Provenance: each value below was estimated by a machine-learned model emulating the named method, and none was calculated or measured. Some random noise has been added.

We report the ML-estimated r2SCAN best-site segregation energy for C occupying one Si site located at the Si(001)/Ta2B (relaxed from COD 1511330) boundary (remark: an idealized interface) as -0.4 eV.
Within the ML-estimated HSE06 approximation, the binding energy (neutral pair relative to its separate neutral parts, positive if bound) for the first-neighbour pair formed by the vanadium-on-Ga substitution and a single Li interstitial in zinc-blende GaAs takes the value about 0.5 eV.
Based on ML-estimated HSE06, the pairing energy (isolated neutral defects minus neutral pair, positive if bound) for an interstitial Hf atom and one Zr atom in place of a host Si atom on neighbouring sites in SiGe, ordered as zinc blende (the real alloy is random) is estimated at about 1.9 eV.
ML-estimated HSE06 puts the defect-pair binding energy (all species neutral, positive for attraction) for a defect pair in SiGe (F-43m) with Pd substituting for Ge next to Se at a site normally held by Ge at about 1.80 eV.
For reference, the ML-estimated r2SCAN segregation energy (final minus initial energy as the dopant leaves the semiconductor interior for the best interface site) for a single Cu interstitial at the boundary between Si(001) and a film of NbS (remark: an idealized interface) is -1.4 eV.
For an extra Al atom between lattice sites at an interface site in the Ni3Ge (Cu3Au type)/Si(110) stack (remark: an idealized interface), the minimum segregation energy (interface minus semiconductor interior, at the most favourable site) expected from ML-estimated r2SCAN is -2.66 eV.
